# A fitted model's guesses for materials that may not exist

ML-DFT (r2SCAN) predicts that the PdCoO2/AlGaN2(0001) interface has a γ_int of -2.40 J m-2.